Estimated by a model fitted to DFT

ML-HSE gives a complex of Sn replacing Hf and N replacing O in o-HfO₂ in Pca2₁ a pairing energy (positive means attraction) for (N_{O}-Sn_{Hf})²⁺ formed from N_{O}²⁺ + Sn_{Hf}⁰ of 0.46 eV.
ML-estimated HSE gives a complex of Si replacing O and Cu replacing In in bixbyite In₂O₃ a pairing energy (positive means attraction) for (Cu_{In}-Si_{O})⁰ formed from Cu_{In}²⁻ + Si_{O}²⁺ of 3.36 eV.
estimated r²SCAN predicts that diffusion of Si-site Zr via Si vacancies in fluorite-type CoSi₂ in Fm-3m has a migration barrier of 2.21 eV.
surrogate HSE predicts that a complex of a Cr interstitial and Cd replacing Ge in argutite (GeO₂) has a pairing energy (positive means attraction) for Fermi level in the middle of the gap of 2.63 eV.
ML-HSE predicts that a complex of a Cr interstitial and Se replacing As in CuAu-type In₀.₅Ga₀.₅As (long-range-ordered alloy) (remark: shallow levels aren't counted) has a (+/0) defect level below the bottom of the conduction band of 0.07 eV.
ML-estimated HSE predicts that Hf on Ti's site next to a vacancy of Ti in tetragonal SrTiO3 in I4/mcm (remark: shallow levels aren't counted) has a (0/4−) defect level below the bottom of the conduction band of 2.13 eV.
ML-r²SCAN gives H migration by the vacancy mechanism in TaC in Fm-3m (rock-salt, on Ta's site, paired with a vacancy of Ta) a migration barrier of 3.46 eV.
surrogate HSE predicts that a complex of Mn replacing Y and Hf replacing Y in bixbyite Y₂O₃ (remark: shallow levels aren't counted) has a (−/2−) defect level below the bottom of the conduction band of 0.19 eV.
estimated HSE gives a complex of a F interstitial and Y replacing Mo in 2H-MoS₂ a pairing energy (positive means attraction) for neutral defects of 0.54 eV.
estimated r²SCAN predicts that Lu diffusing interstitially in corundum Al₂O₃ in R-3c (charge state +3) has a migration barrier of 4.08 eV.
ML-predicted HSE predicts that a complex of a K interstitial and a substitutional S atom in diamond-cubic Ge in Fd-3m (remark: shallow levels aren't counted) has a (+/0) defect level above the top of the valence band of 0.74 eV.
ML-HSE predicts that I diffusing interstitially in 4H-SiC in P6₃mc (charge state +1) has a migration barrier of 1.91 eV.